# ML estimates for real and hypothetical materials (not simulated directly)

Calculations on WPdRu₆ (space group P-6m2) with ML-r²SCAN yield a magnetic moment per atom of 0.000 μB per atom.
With ML-r²SCAN, we obtain for Mg2MnCu (space group C2/m) a ratio of absorption cross-section to particle volume for a small sphere suspended in water at wavelengths of 700 to 1350 nm of 3.87 μm²/μm³.
With ML-r²SCAN, we obtain for Sc₂MgGeC (space group P4/mmm) a reflectance at a wavelength of 450 nm of 47.3 %.
Calculations on BaSiB₂Se₆ (space group P1) with ML-r²SCAN yield an effective d33 along the optimum direction of 13.0 pC/N.